However they are worded, all statements below give machine-learned estimates of the named method's results, not calculations or measurements. Some random noise has been added.

If you need the relaxed separation work (lower of the values for leaving the impurity on the film or on the substrate) for ruthenium(0001) bonded to strontium oxide (001) with C impurities at 6.5e14 cm⁻² in between (remark: not checked against measurements), surrogate DFT-r2SCAN gives 1.3 J/m².
Modelling silver(111) in contact with pentatitanium trisilicide (10-10) across an interface containing 9.9 Cl atoms per square nanometre (remark: not checked against measurements) with surrogate DFT-r2SCAN, one finds that the relaxed work of separation (impurity left on the energetically preferred surface) is 0.5 J/m².
Based on surrogate DFT-r2SCAN, the dopant segregation energy for platinum silicide (MnP type) on germanium(111) with a single Cu interstitial at the interface (remark: an idealized interface) is estimated at -1.5 eV.
Question: For the iridium(001)/baddeleyite-structured zirconia(-111) junction incorporating 7.9 S atoms per square nanometre (remark: not checked against measurements), what is the film-substrate work of separation (including relaxation, with the impurity remaining on the surface where it is more stable) in surrogate DFT-r2SCAN? Answer: 0.04 J/m².
At the surrogate DFT-HSE06 level, the pairing energy (isolated defects minus complex) for neutral pair from neutral constituents for the tantalum–manganese complex (Ta_Si–Mn_Si) in zinc-blende SiGe (ordered arrangement of the alloy atoms) is 1.36 eV.
Estimated full dissociation energy (cost of separating the cluster into a vacancy and individual dopants, all neutral) for the vacancy-centred Te3CV cluster in diamond-cubic Ge (Fd-3m) (surrogate DFT-HSE06): about 7.3 eV.
Method: surrogate DFT-r2SCAN; property: segregation energy (negative when the best interface site is more stable than a site inside the semiconductor); structure: an interface between lanthanum and silicon(110) containing the H interstitial (remark: an idealized interface); value: about -2.1 eV.
In the surrogate DFT-HSE06 description of a vacant site bordered by two S and one N in substitutional positions in Si-I (remark: all defects neutral), the overall binding energy is 7.7 eV.
In the surrogate DFT-HSE06 description of a manganese–palladium defect pair (Mn_Ge–Pd_i) in zinc-blende Si0.5Ge0.5 (alloy with ordered site occupancy), the complex binding energy (positive means attraction) for neutral pair from neutral constituents is about 1.7 eV.
In surrogate DFT-r2SCAN, the interface segregation energy (referenced to the dopant inside the semiconductor, negative if the best interface site attracts it) associated with S at a site normally held by Si at an interface site in the TiIr/silicon(110) stack (remark: an idealized interface) is -2.2 eV.
For a vacancy whose nearest neighbours include three S in diamond cubic Si (Fd-3m) with the S interstitial attached, the interstitial binding energy (relative to the existing neutral cluster and a distant neutral interstitial, positive if bound) at the surrogate DFT-HSE06 level of theory is 2.4 eV.
Note on Sb on Si's site next to interstitial Ta in zinc-blende SiGe (F-43m, an ordered alloy): complex binding energy (neutral defects, energy released on pairing) with surrogate DFT-HSE06 is 0.3 eV.
For reference, the surrogate DFT-HSE06 association energy for neutral pair from neutral constituents (isolated defects minus complex) for interstitial S next to interstitial Zn in zinc-blende GaP (F-43m) is 1.6 eV.
With surrogate DFT-HSE06, the binding energy (positive if they attract) (between neutral defects) for a pair made of a Cu interstitial and a Fe interstitial (Cuᵢ–Feᵢ) in diamond-cubic germanium is 0.5 eV.
The relaxed film-substrate work of separation that surrogate r²SCAN+rVV10 assigns to the iridium(001)-on-ZrO2-ended barium zirconate (001) interface carrying 0.44 ML of N (remark: this method failed a lab check: a work of adhesion's change between two substrates) is 1.1 J/m².
We report the surrogate DFT-r2SCAN work of separation for thallium(0001) on O-ended PtCoO2(0001) with 1.0e15 H atoms per square centimetre trapped beneath the film (remark: not checked against measurements) as 0.0 J/m².
In the case of interstitial S at the interface of palladium monogermanide on silicon(111) (remark: an idealized interface), the interfacial segregation energy from surrogate DFT-r2SCAN is -2.6 eV.
For the chlorine–silicon complex (Cl_i–Si_O) in ceria (CeO2) (Fm-3m), surrogate DFT-HSE06 gives the E_bind for neutral defects (positive if bound) as 0.9 eV.
